Read every value below as a machine-learned estimate of what the stated method would give, not as a calculation or measurement. Some random noise has been added.

At the ML-predicted DFT-HSE06 level, the pair binding energy (positive means attraction) for neutral pair from neutral constituents for Mn on Si's site next to P on Si's site in zinc-blende SiGe (F-43m, an ordered alloy) is 1.2 eV.
What does ML-predicted DFT-HSE06 give for the pair binding energy (neutral defects, isolated defects minus complex) of the Ta_i-Sb_Si complex in zincblende SiGe (long-range-ordered alloy)? about 0.09 eV.
ML-predicted DFT-HSE06 puts the binding energy of the complex (positive if bound) for neutral defects for a Sc–B defect pair (Sc_{Ge}–B_{i}) in zinc blende SiGe (an ordered alloy) at 4.5 eV.
Note on an interstitial platinum atom attached to the Sb2V cluster in diamond-cubic Ge: sequential binding energy (energy with which the preformed neutral cluster holds one further neutral interstitial) with ML-predicted DFT-HSE06 is 3.12 eV.
The ML-predicted DFT-HSE06 value of the total complex binding energy (summed formation energies of the neutral constituents minus that of the neutral cluster) for a vacant site bordered by three Zn and one Bi in substitutional positions in Ge is 4.8 eV.
If you need the total binding energy (neutral cluster relative to all its separate neutral parts, positive if bound) for a monovacancy with one Mg and one P substituted in its first shell in diamond-cubic Ge (Fd-3m), ML-predicted DFT-HSE06 gives 3.3 eV.
In this work, the binding energy (positive if they attract) (between neutral defects) for Bi on Ge's site next to interstitial Ru in zinc-blende SiGe (F-43m, an ordered alloy) at the ML-predicted DFT-HSE06 level is 0.04 eV.
If ML-predicted DFT-HSE06 is used for the In-Sn pair (In_Si–Sn_Ge) in zincblende Si₀.₅Ge₀.₅ (F4̄3m, ordered mixed crystal), the resulting binding energy for neutral pair from neutral constituents (positive means attraction) is 0.0 eV.
The predicted binding energy (positive if they attract) (between neutral defects) for a defect pair of Na at an interstitial site and a substitutional Se dopant in diamond-cubic germanium, using ML-predicted DFT-HSE06, is 0.4 eV.
At the ML-predicted DFT-HSE06 level, the Eb (neutral defects, positive means attraction) for N on Ge's site next to interstitial S in diamond-cubic Ge (Fd-3m) is 2.3 eV.
The predicted capture energy (drop in energy on adding one neutral interstitial to the neutral cluster) for the carbon interstitial trapped by a vacancy with one Be on neighbouring lattice sites in diamond-cubic germanium (Fd-3m), using ML-predicted DFT-HSE06, is 4.9 eV.
